# Surrogate-model predictions (not calculations)

According to ML-r2SCAN meta-GGA, Gd(HCO$_2$)$_3$ (space group R3m, rhombohedral) (remark: without LO-TO splitting) has a highest phonon wavenumber at q = 0 (without LO–TO splitting) of 3130 1/cm.

At the ML-r2SCAN meta-GGA level, Co1 O5 Sb1 Sr1 (space group Pbam, orthorhombic) (remark: without LO-TO splitting) shows a highest phonon wavenumber at q = 0 (without LO–TO splitting) of 752 1/cm.

According to ML-r2SCAN+rVV10, iron trisulfide (FeS$_3$) (space group Pc, monoclinic) (remark: without LO-TO splitting) has a highest phonon wavenumber at q = 0 (without LO–TO splitting) of 513 1/cm.

According to ML-r2SCAN meta-GGA, La14 O45 Sn8 Ti4 (space group P1, triclinic) (remark: without LO-TO splitting) has a highest phonon wavenumber at q = 0 (without LO–TO splitting) of 744 1/cm.

At the ML-r2SCAN meta-GGA level, Cu1 Li1 Se4 (space group P2/c, monoclinic) (remark: without LO-TO splitting) shows a highest phonon wavenumber at q = 0 (without LO–TO splitting) of 305 1/cm.

At the ML-r2SCAN meta-GGA level, O9 Sc1 Te1 W1 Y1 (space group P2$_1$/m, monoclinic) (remark: without LO-TO splitting) shows a highest phonon wavenumber at q = 0 (without LO–TO splitting) of 876 1/cm.

At the ML-r2SCAN meta-GGA level, La11Nb3O24 (space group P1) (remark: without LO-TO splitting) shows a highest phonon wavenumber at q = 0 (without LO–TO splitting) of 770 1/cm.

At the ML-r2SCANh level, KNbO2F2 (space group Pbcm) (remark: without LO-TO splitting) shows a highest phonon wavenumber at q = 0 (without LO–TO splitting) of 902 1/cm.

At the ML-r2SCANh level, Fe1 Nd3 O6 (space group Cmc2$_1$, orthorhombic) (remark: without LO-TO splitting) shows a highest phonon wavenumber at q = 0 (without LO–TO splitting) of 648 1/cm.

According to ML-r2SCAN meta-GGA, Ag2 F7 Ir1 (space group C2/c, monoclinic) (remark: without LO-TO splitting) has a highest phonon wavenumber at q = 0 (without LO–TO splitting) of 634 1/cm.

At the ML-r2SCAN+rVV10 level, MgCdIn2Au2S4 (space group I4/mmm) (remark: without LO-TO splitting) shows a highest phonon wavenumber at q = 0 (without LO–TO splitting) of 357 1/cm.

At the ML-r2SCAN+rVV10 level, Na2ZrS3 (space group C2/m) (remark: without LO-TO splitting) shows a highest phonon wavenumber at q = 0 (without LO–TO splitting) of 328 1/cm.

At the ML-r2SCAN+U level, Ca2 Ge9 Ir3 O40 Sr12 (space group P$\bar{1}$, triclinic) (remark: without LO-TO splitting) shows a highest phonon wavenumber at q = 0 (without LO–TO splitting) of 832 1/cm.

According to ML-r2SCAN+U, Co6 Ga4 Mg9 Ni6 O30 (space group C2/c, monoclinic) (remark: without LO-TO splitting) has a highest phonon wavenumber at q = 0 (without LO–TO splitting) of 683 1/cm.

According to ML-r2SCANh, Ba2 P4 Si1 (space group P2$_1$, monoclinic) (remark: without LO-TO splitting) has a highest phonon wavenumber at q = 0 (without LO–TO splitting) of 526 1/cm.

At the ML-r2SCANh level, K2 S4 Si1 Sn1 (space group P2$_1$/m, monoclinic) (remark: without LO-TO splitting) shows a highest phonon wavenumber at q = 0 (without LO–TO splitting) of 558 1/cm.

According to ML-r2SCAN meta-GGA, F7 Na3 Pd1 (space group P6$_3$/mmc, hexagonal) (remark: without LO-TO splitting) has a highest phonon wavenumber at q = 0 (without LO–TO splitting) of 612 1/cm.

At the ML-r2SCAN+rVV10 level, Be1 Rb2 Se2 (space group Cmmm, orthorhombic) (remark: without LO-TO splitting) shows a highest phonon wavenumber at q = 0 (without LO–TO splitting) of 934 1/cm.

According to ML-r2SCAN+U, As3 Fe1 Mn1 O12 Ti1 (space group R3c, rhombohedral) (remark: without LO-TO splitting) has a highest phonon wavenumber at q = 0 (without LO–TO splitting) of 997 1/cm.

According to ML-r2SCAN+rVV10, N1 S2 Zr2 (space group R$\bar{3}$m, rhombohedral) (remark: without LO-TO splitting) has a highest phonon wavenumber at q = 0 (without LO–TO splitting) of 514 1/cm.

At the ML-HSE06 hybrid DFT level, Ba1 In2 O4 (space group P2/m, monoclinic) (remark: without LO-TO splitting) shows a highest phonon wavenumber at q = 0 (without LO–TO splitting) of 571 1/cm.

According to ML-r2SCAN+rVV10, In2 Pd1 Se6 Si1 (space group P$\bar{1}$, triclinic) (remark: without LO-TO splitting) has a highest phonon wavenumber at q = 0 (without LO–TO splitting) of 467 1/cm.

At the ML-HSE06 hybrid DFT level, Na2TiSe3 (space group R-3) (remark: without LO-TO splitting) shows a highest phonon wavenumber at q = 0 (without LO–TO splitting) of 292 1/cm.

According to ML-r2SCAN meta-GGA, Ca2 Ge1 Ni2 (space group C2/c, monoclinic) (remark: without LO-TO splitting) has a highest phonon wavenumber at q = 0 (without LO–TO splitting) of 254 1/cm.

According to ML-r2SCAN meta-GGA, C6 K4 Mg1 N6 S6 (space group P$\bar{3}$1c, trigonal) (remark: without LO-TO splitting) has a highest phonon wavenumber at q = 0 (without LO–TO splitting) of 2155 1/cm.

At the ML-r2SCAN meta-GGA level, Ca3Zn6Si2As10 (space group Pnma) (remark: without LO-TO splitting) shows a highest phonon wavenumber at q = 0 (without LO–TO splitting) of 395 1/cm.

At the ML-r2SCAN+U level, Mn1 O8 Sb2 Ti1 (space group Cmmm, orthorhombic) (remark: without LO-TO splitting) shows a highest phonon wavenumber at q = 0 (without LO–TO splitting) of 769 1/cm.

According to ML-PBE0, FeZr7O16 (space group P1) (remark: without LO-TO splitting) has a highest phonon wavenumber at q = 0 (without LO–TO splitting) of 763 1/cm.

According to ML-r2SCAN+U, Ba3 Bi2 O6 (space group I4/mmm, tetragonal) (remark: without LO-TO splitting) has a highest phonon wavenumber at q = 0 (without LO–TO splitting) of 532 1/cm.

According to ML-r2SCAN meta-GGA, Sr3La3Ir8Pd4 (space group F-43m) (remark: without LO-TO splitting) has a highest phonon wavenumber at q = 0 (without LO–TO splitting) of 213 1/cm.

According to ML-r2SCAN+rVV10, Ca1 Li2 S4 Si4 (space group P$\bar{3}$m1, trigonal) (remark: without LO-TO splitting) has a highest phonon wavenumber at q = 0 (without LO–TO splitting) of 559 1/cm.

At the ML-r2SCAN+rVV10 level, P1 Rb1 S4 Sn1 (space group P2$_1$2$_1$2$_1$, orthorhombic) (remark: without LO-TO splitting) shows a highest phonon wavenumber at q = 0 (without LO–TO splitting) of 568 1/cm.